ML-r2SCAN with HSE06's shift predicts that a-Te0.51Al0.33Hf0.16O1.83 (remark: a learned potential made the glass; this method failed a lab check) has an estimated optical band gap E_g from the Tauc plot of 3.91 eV.
ML-r2SCAN with HSE06's shift gives a-S-Sb-Si (40 at.% Sb and 10 at.% Si, balance S) (remark: a learned potential made the glass; this method failed a lab check) an estimated optical band gap E_g from the Tauc plot of 1.07 eV.
ML-r2SCAN with HSE06's shift gives amorphous Co83Hf9Mg8 oxide (remark: a learned potential made the glass; this method failed a lab check) an estimated optical band gap E_g from the Tauc plot of 3.79 eV.
ML-r2SCAN with HSE06's shift predicts that amorphous Ge28Sb21Te51 (remark: a learned potential made the glass; this method failed a lab check) has an estimated optical band gap E_g from the Tauc plot of 0.48 eV.
ML-r2SCAN with HSE06's shift predicts that a-Hf0.84Te0.11Ti0.05Ox (remark: a learned potential made the glass; this method failed a lab check) has an estimated optical band gap E_g from the Tauc plot of 4.30 eV.
ML-r2SCAN with HSE06's shift gives a-Hf0.74Al0.18Zr0.08O1.91 (remark: a learned potential made the glass; this method failed a lab check) an estimated optical band gap E_g from the Tauc plot of 5.46 eV.
ML-r2SCAN with HSE06's shift gives amorphous Ge17S16Se67 (remark: a learned potential made the glass; this method failed a lab check) an estimated optical band gap E_g from the Tauc plot of 1.81 eV.
ML-r2SCAN with HSE06's shift gives a-Ta0.87Sc0.07Mg0.06O2.34 (remark: a learned potential made the glass; this method failed a lab check) an estimated optical band gap E_g from the Tauc plot of 4.70 eV.
ML-r2SCAN with HSE06's shift predicts that amorphous Ti76Nb24 oxide (remark: a learned potential made the glass; this method failed a lab check) has an estimated optical band gap E_g from the Tauc plot of 4.03 eV.
ML-r2SCAN with HSE06's shift gives amorphous Si88Cu12 oxynitride with 30% N (remark: a learned potential made the glass; this method failed a lab check) an estimated optical band gap E_g from the Tauc plot of 4.38 eV.
ML-r2SCAN with HSE06's shift predicts that amorphous Ti73Nb19La8 oxide (remark: a learned potential made the glass; this method failed a lab check) has an estimated optical band gap E_g from the Tauc plot of 4.08 eV.
ML-r2SCAN with HSE06's shift predicts that In0.93Sn0.07 metallic glass (remark: a learned potential made the glass; this method failed a lab check) has an estimated optical band gap E_g from the Tauc plot of 0.96 eV.